# Estimates from a network trained on simulations (not simulated directly)

At the ML-r2SCAN+U+rVV10 level, CuSr2O3(012) (space group P21/c) shows an ionization potential of 3.7 eV.
At the ML-r2SCAN+rVV10 with HSE06 band edges level, a Fm-3m PbTe(111)/P63/mmc YSF(0001) heterostructure shows a valence offset (film less substrate) of 2.0 eV.
At the ML-r2SCAN+rVV10 level, Hf3Sc9Al3BN8(0001) (space group P312) shows a work function of 4.5 eV.
According to ML-HSE, Fr2ZnGeSe4 (space group I-4) has an estimated band gap of 2.7 eV.